Neural-network predictions for known or invented materials

Calculations on Ba$_4$OBr$_6$ (Fmm2) with ML-r2SCAN+rVV10 and r2SCAN yield a largest longitudinal d of 11 pC/N.